Estimated by a model fitted to DFT

ML-r2SCAN+rVV10 gives the NbSe<sub>2</sub>(0001)/AgInSe<sub>2</sub>(101) interface (remark: this method failed a lab check: work of separation) an ideal work of separation (W<sub>sep</sub>) of 0.29 J m⁻².
ML-r2SCAN+rVV10 predicts that the RuB<sub>2</sub>(001)/InBr(010) interface (remark: this method failed a lab check: work of separation) has an ideal work of separation (W<sub>sep</sub>) of 1.52 J m⁻².
ML-r2SCAN+rVV10 gives the TiW(110) [bcc (110)]/ZrOS(110) interface (remark: this method failed a lab check: work of separation) an ideal work of separation (W<sub>sep</sub>) of 2.62 J m⁻².
ML-r2SCAN+rVV10 gives the BaHI(001)/GeSe(100) interface an ideal work of separation (W<sub>sep</sub>) of 0.2 J m⁻².
ML-r2SCAN+rVV10 predicts that C2/m NbAs2(20-1) on Pnma GeS(100) (remark: this method failed a lab check: work of separation) has an ideal work of separation (W<sub>sep</sub>) of 0.6 J m⁻².
ML-r2SCAN+rVV10 predicts that the Be(10-10)/ScAl<sub>3</sub>(111) interface has an ideal work of separation (W<sub>sep</sub>) of 2.58 J m⁻².
ML-r2SCAN+rVV10 predicts that the Mg(10-10)/LaH<sub>2</sub>(111) interface has an ideal work of separation (W<sub>sep</sub>) of 1.09 J m⁻².
ML-r2SCAN+rVV10 predicts that the Nb<sub>3</sub>Ge(110)/CuBS<sub>2</sub>(101) interface (remark: this method failed a lab check: work of separation) has an ideal work of separation (W<sub>sep</sub>) of 3.22 J m⁻².
ML-r2SCAN+rVV10 predicts that the MnBi(10-10)/Ti<sub>3</sub>InN(100) interface has an ideal work of separation (W<sub>sep</sub>) of 1.89 J m⁻².
ML-r2SCAN+rVV10 predicts that Pm-3m PrMg(100) on Fm-3m NdTe(100) has an ideal work of separation (W<sub>sep</sub>) of 1.32 J m⁻².
ML-r2SCAN+rVV10 gives AgMg(110) on top of orthorhombic perovskite-type SrHfO<sub>3</sub>(001) (remark: this method failed a lab check: a work of adhesion's change between two substrates) a separation work of 1.29 J m⁻².
ML-r2SCAN+rVV10 predicts that the TaN(11-20) [P-6m2]/Er<sub>2</sub>O<sub>2</sub>Se(0001) interface (remark: this method failed a lab check: work of separation) has an ideal work of separation (W<sub>sep</sub>) of 2.3 J m⁻².
ML-r2SCAN+rVV10 gives the ZrRu(100)/Cu<sub>15</sub>Si<sub>4</sub>(100) interface an ideal work of separation (W<sub>sep</sub>) of 4.07 J m⁻².
ML-r2SCAN+rVV10 predicts that the Ti<sub>3</sub>SiC<sub>2</sub>(10-12)/Cu<sub>2</sub>CdSnTe<sub>4</sub>(001) interface (remark: this method failed a lab check: work of separation) has an ideal work of separation (W<sub>sep</sub>) of 1.22 J m⁻².
ML-r2SCAN+rVV10 gives the A15 W(111)/Sc<sub>2</sub>O<sub>2</sub>S(0001) interface (remark: this method failed a lab check: work of separation) an ideal work of separation (W<sub>sep</sub>) of 2.35 J m⁻².
ML-r2SCAN+rVV10 gives the TaMoN(001)/Cr<sub>3</sub>Si(110) interface an ideal work of separation (W<sub>sep</sub>) of 3.34 J m⁻².
ML-r2SCAN+rVV10 gives the Sr(0001)/K<sub>3</sub>P(10-10) interface (remark: this method failed a lab check: work of separation) an ideal work of separation (W<sub>sep</sub>) of 0.33 J m⁻².
ML-r2SCAN+rVV10 predicts that the Ta(110)/Nb<sub>5</sub>Te<sub>4</sub>(110) interface has an ideal work of separation (W<sub>sep</sub>) of 2.3 J m⁻².
ML-r2SCAN+rVV10 predicts that the LiOH(001)/Pb<sub>2</sub>OClF(010) interface has an ideal work of separation (W<sub>sep</sub>) of 0.16 J m⁻².
ML-r2SCAN+rVV10 gives Ni(111) on top of B-ended aluminium diboride-type NbB<sub>2</sub>(0001) (remark: this method has passed no lab check, and failed one on pairs that react) a separation work of 4.73 J m⁻².
ML-r2SCAN+rVV10 gives P63/m Nb3Te4(10-10) on I41/a BaWO4(101) (remark: this method failed a lab check: work of separation) an ideal work of separation (W<sub>sep</sub>) of 0.91 J m⁻².
ML-r2SCAN+rVV10 predicts that Pb(111) on top of ZrO<sub>2</sub>(111) (baddeleyite type) (remark: this method failed a lab check: a work of adhesion's change between two substrates) has a separation work of 0.43 J m⁻².
ML-r2SCAN+rVV10 gives P21/m Nb2Se3(10-1) on P6/mmm YSi2(11-20) an ideal work of separation (W<sub>sep</sub>) of 0.62 J m⁻².
ML-r2SCAN+rVV10 gives Fd-3m YPt2(110) on P-43m Cu3TaSe4(100) (remark: this method failed a lab check: work of separation) an ideal work of separation (W<sub>sep</sub>) of 1.36 J m⁻².
ML-r2SCAN+rVV10 gives P42/mnm IrO2(110) on Fm-3m Ni(111) an ideal work of separation (W<sub>sep</sub>) of 2.67 J m⁻².
ML-r2SCAN+rVV10 predicts that the BiAlO<sub>3</sub>(11-20)/MgF<sub>2</sub>(100) interface has an ideal work of separation (W<sub>sep</sub>) of 1.66 J m⁻².
ML-r2SCAN+rVV10 gives the Hf<sub>2</sub>Si(101)/NbP(001) interface an ideal work of separation (W<sub>sep</sub>) of 4.28 J m⁻².
ML-r2SCAN+rVV10 gives the Au(110)/BaCu<sub>2</sub>S<sub>2</sub>(100) interface (remark: this method failed a lab check: work of separation) an ideal work of separation (W<sub>sep</sub>) of 1.78 J m⁻².
ML-r2SCAN+rVV10 gives R-3m Ba3V2O8(0001) on P3121 GeO2(10-10) an ideal work of separation (W<sub>sep</sub>) of 0.61 J m⁻².
ML-r2SCAN+rVV10 predicts that the tetragonal MoO<sub>2</sub>(001)/Y<sub>2</sub>Ge<sub>2</sub>O<sub>7</sub>(001) interface (remark: this method failed a lab check: work of separation) has an ideal work of separation (W<sub>sep</sub>) of 1.75 J m⁻².
ML-r2SCAN+rVV10 gives the NdS(100)/ZrB<sub>12</sub>(100) interface an ideal work of separation (W<sub>sep</sub>) of 2.06 J m⁻².
ML-r2SCAN+rVV10 gives the LuPd(100)/NbTe<sub>2</sub>(10-1) interface an ideal work of separation (W<sub>sep</sub>) of 1.9 J m⁻².